Crystal & Space group & Method & Bulk modulus [GPa] \\
\hline
AlPd$_5$Mg$_2$ & Pbam, orthorhombic & ML-r2SCAN & 140 \\
CrTi15N16 & Im-3m & ML-r2SCAN & 294 \\
CaPdAuGe2 & I-4m2 & ML-r2SCAN & 93 \\
Ta$_6$Si$_2$O$_9$N$_2$ & P-3m1, trigonal & ML-PBEsol & 242 \\
Co$_3$CsS$_5$ & P2$_1$/c, monoclinic & ML-r2SCAN+rVV10 & 63 \\
RhSbSe$_4$ & C2/m, monoclinic & ML-r2SCAN+rVV10 & 42.4 \\
CsAsIF$_3$ & C2/m, monoclinic & ML-r2SCAN & 10.7 \\
HoGaHg & Pnma & ML-PBEsol & 84 \\
PtZr$_2$C & R-3m, rhombohedral & ML-r2SCAN & 178 \\
NiMoP$_8$ & P-31c, trigonal & ML-r2SCAN & 144 \\
δ-ATH & - & ML-r2SCAN & 107 \\
LaI$_3$ (lanthanum(III) iodide) & P6$_3$/m, hexagonal & ML-r2SCAN+rVV10 & 24.3 \\
YLi$_3$B$_3$C$_6$ & P-3m1, trigonal & ML-r2SCAN & 137 \\
Sc$_5$SiTe$_4$ & I4/m, tetragonal & ML-r2SCAN+rVV10 & 68 \\
ZnPdSc$_2$ & P4/mmm, tetragonal & ML-r2SCAN & 100 \\
Zr2AgB3 & R-3m & ML-r2SCAN & 167 \\
Au$_4$Sc$_3$Y & R-3m, rhombohedral & ML-r2SCAN & 105 \\
PrCoSrS4 & No. 74 & ML-r2SCAN & 59 \\
Ga$_3$Mn$_2$Sc$_4$C$_3$ & C2/c, monoclinic & ML-r2SCAN & 109 \\
Au$_7$In$_7$Y$_2$ & P-1, triclinic & ML-r2SCAN & 84 \\
ScRuSi & Fdd2 & ML-PBEsol & 162 \\
NaLaN4H8 & No. 9 & ML-r2SCAN & 21.9 \\
MgZrPd2Sb2 & I-42d & ML-r2SCAN & 106 \\
BeCaSi & P4/nmm, tetragonal & ML-r2SCAN & 63 \\
InPt$_2$Ca$_8$ & Cm, monoclinic & ML-r2SCAN & 30.3 \\
Al$_2$Hf$_4$Ca$_3$N$_5$ & R-3c, rhombohedral & ML-r2SCAN & 129 \\
Au$_5$Y$_6$ & Immm, orthorhombic & ML-r2SCAN & 81 \\
SiP$_2$S$_6$ & R3, rhombohedral & ML-r2SCAN+rVV10 & 30.6 \\
InCd$_2$Au$_3$ & P2/c, monoclinic & ML-r2SCAN & 96 \\
Zn$_5$Er & P6$_3$/mmc, hexagonal & ML-r2SCAN+rVV10 & 98 \\
GaIrEr$_2$C & P4/mmm, tetragonal & ML-r2SCAN & 127 \\
Al$_3$Rh$_4$Ti & P4/mmm, tetragonal & ML-r2SCAN & 215 \\